compound	space group	theory	electron Frohlich coupling
Li4PdSnO6	C2	ML-r2SCAN meta-GGA	3.8
monoclinic SrSiS3	#12	ML-r2SCAN+rVV10 and r2SCAN	3.28